Estimates from a network trained on simulations (not calculations)

ML-r2SCAN+rVV10 run on BaCaPrBiO6 in P-1 (remark: 4f levels left out) finished: estimated energy band gap = 2.59 eV
ML-HSE06 hybrid DFT run on PdTi4S8 in C2/m finished: estimated energy band gap = 0.00 eV
ML-r2SCAN with HSE06 band edges run on ordered Cd0.2Zn0.8O in #119, substitutional N impurity at the O site (N_O), at the allowed chemical potentials that minimize its formation energy (remark: further charges may be stable) finished: midgap formation energy = 3.02 eV
ML-r2SCAN with HSE06 band edges run on lanthanum gallium oxide in #62, substitutional Zr impurity at the La site (Zr_La), at the allowed chemical potentials that minimize its formation energy (remark: further charges may be stable) finished: midgap formation energy = 1.06 eV
ML-r2SCAN+rVV10 run on a-Ge0.2Te0.46Se0.34 (remark: a learned potential made the glass) finished: mass density (ρ) = 4.94 g/cm3
ML-r2SCAN meta-GGA run on crystalline Zr3WN4 gate electrode on a-Al2O3 (remark: a learned potential made the glass; this method failed a lab check) finished: gate electrode EWF = 4.51 eV
ML-r2SCAN meta-GGA run on Zr3Ti6GeSb2H2 in Immm finished: Drude plasma energy ħΩ_p = 2.11 eV
ML-r2SCAN on a learned potential's paths run on ordered Mg0.25Cd0.75Te in #121, Cd vacancy migration, ion charge: 2, path: the easiest finished: E_m = 0.90 eV
ML-r2SCAN meta-GGA run on LuB3 in #38, (001) surface plane finished: ΔE_H* (r2SCAN) = -1.30 eV
ML-r2SCAN meta-GGA run on largely disordered AuRu gate electrode on a-HfO2, with 2 interfacial O atoms per nm² (remark: a learned potential made the glass; this method failed a lab check) finished: gate electrode EWF = 5.29 eV
ML-r2SCAN meta-GGA run on FeTi7C6N2 in #225 finished: formation energy per atom = -1.05 eV/atom
ML-r2SCAN meta-GGA run on TaNb7Co16O36 in C2/c finished: shear modulus = 58 GPa
ML-r2SCAN+rVV10 run on 1L α-In2Se3 (octahedral In down) contacted by W(110) finished: unrelaxed work of separation W_sep = 5.17 J m⁻²
ML-r2SCAN with hybrid band edges run on film of a-Si2Ta2O9 on GaAs (remark: a learned potential made the glass; this method failed a lab check) finished: conduction band discontinuity (insulator relative to the semiconductor) = 1.63 eV
ML-r2SCAN+rVV10 run on Ta4Zn2B in Fd-3m, (331) surface finished: γ_surf = 2.97 J m⁻²
ML-HSE06 hybrid DFT run on Sr7MnB6O18 in #148 finished: ε_∞ = 3.21
ML-r2SCAN+rVV10 with HSE06 band edges run on cubic Ge(100)/orthorhombic Pb3O4(100) heterojunction finished: valence band step from the substrate to the film = 1.43 eV
ML-r2SCAN meta-GGA run on a-SiLaAlOxNy (Si:La:Al = 90:7:3, O:N = 62:38) (remark: a learned potential made the glass) finished: estimated bandgap with tail states = 3.32 eV
ML-r2SCAN+rVV10 run on Pnnm InS(010) on Pbam Pb3O4(100) (remark: this method failed a lab check) finished: interface separation energy = 1.03 J m⁻²
ML-r2SCAN meta-GGA run on InTl2AsF8 in #119 finished: conduction-band effective mass = 1.22 m0
ML-r2SCAN+rVV10 run on Sn6PtBa2 in #164 finished: estimated energy band gap = 0.00 eV
ML-r2SCAN+rVV10 run on Cs3As2Cl9 in #62 finished: static dielectric constant κ = 12.2
ML-r2SCAN+rVV10 run on Sr5GeTe3 in #63 (remark: without LO-TO splitting) finished: top zone-centre optical mode = 182 cm-1
an ML model of the study of adsorption in HSE06 (starting from r2SCAN's structures) run on Ta2ScC3 in #12, (131) surface plane finished: S adsorption energy (HSE06) = -1.01 eV